{"compound": "CuAu (101) bonded to hafnium silicate (101)", "method": "ML-r2SCAN+rVV10 with HSE06 band edges", "Schottky barrier height for electrons [eV]": 4.12}
{"compound": "LuNi2Co", "space_group": "R-3m", "system": "(0001) surface", "method": "ML-r²SCAN", "E_surf [J m⁻²]": 1.94}